Machine-learning estimates for materials that may not exist (not simulated directly):

[ML-r2SCAN meta-GGA] Na2LiInF6 (P21/c), (100) surface: ionization potential = 8.5 eV